# Estimates from a network trained on simulations (not calculations)

When Pd on In's site in In2GeS4 (space group Pnma) is calculated with ML-hybrid DFT (HSE06) (remark: further charges may be stable), the transition level above valence band (0/-1) is 0.49 eV. When N at the O position in Ge1 O5 Sr3 (space group P4/ncc) is calculated with ML-hybrid DFT (HSE06) (remark: further charges may be stable), the transition level above valence band (0/-1) is 1.44 eV. We ran ML-r2SCAN with HSE06 band edges on N at the O position in strontium silver vanadium oxide SrAgVO4 (space group Cmcm) (remark: further charges may be stable) and found that its transition level above valence band (0/-1) is 1.47 eV. When As at the S position in cesium nickel sulfide Cs2Ni3S4 (space group P63/mmc) is calculated with ML-r2SCAN+rVV10 with HSE06 band edges (remark: further charges may be stable), the transition level above valence band (0/-1) is 1.35 eV. When Li at the Mg position in magnesium germanide Mg9Ge5 (space group P63/m) is calculated with ML-hybrid DFT (HSE06) (remark: further charges may be stable), the transition level above valence band (0/-1) is 0.00 eV. When N at the O position in O9 S2 Zn3 (space group P21/m) is calculated with ML-DD-RSH-CAM (remark: further charges may be stable), the transition level above valence band (0/-1) is 3.59 eV. When Fe at the Zr position in O4 Si1 Zr1 (space group I41/a) is calculated with ML-r2SCAN with HSE06 band edges (remark: further charges may be stable), the transition level above valence band (0/-1) is 1.23 eV. We ran ML-r2SCAN+rVV10 with HSE06 band edges on a Se vacancy in As1 Se1 Si1 (space group C2/m) (remark: further charges may be stable) and found that its transition level above valence band (0/-1) is 1.39 eV. We ran ML-hybrid DFT (HSE06) on vanadium at the Ga position in gallium aluminum arsenide GaAlAs2 (space group I-42d) (remark: further charges may be stable) and found that its transition level above valence band (0/-1) is 1.50 eV. When an O vacancy in Nd1 O8 Se2 V1 (space group P21/c) is calculated with ML-hybrid DFT (HSE06) (remark: further charges may be stable; 4f levels left out), the transition level above valence band (0/-1) is 2.97 eV. When C at the As position in Ag1 As1 In2 Se2 (space group I-4m2) is calculated with ML-r2SCAN+rVV10 with HSE06 band edges (remark: further charges may be stable), the transition level above valence band (0/-1) is 0.02 eV. When Al at the Ti position in barium titanium oxide Ba3Ti2O7 (space group Fmm2) is calculated with ML-hybrid DFT (HSE06) (remark: further charges may be stable), the transition level above valence band (0/-1) is 0.76 eV. We ran ML-hybrid DFT (HSE06) on O at the N position in calcium gallium nitride Ca3Ga2N4 (space group C2/c) (remark: further charges may be stable) and found that its transition level above valence band (0/-1) is 2.79 eV. We ran ML-hybrid DFT (HSE06) on a Cr vacancy in scandium chromium sulfide Sc2CrS4 (space group I41/amd) (remark: further charges may be stable) and found that its transition level above valence band (0/-1) is 0.44 eV. We ran ML-r2SCAN+rVV10 with HSE06 band edges on Li at the Sr position in strontium aluminum phosphide Sr3AlP3 (space group Cmce) (remark: further charges may be stable) and found that its transition level above valence band (0/-1) is 0.35 eV. We ran ML-r2SCAN+rVV10 with HSE06 band edges on As at the Se position in gallium selenide GaSe (space group R3m) (remark: further charges may be stable) and found that its transition level above valence band (0/-1) is 0.06 eV.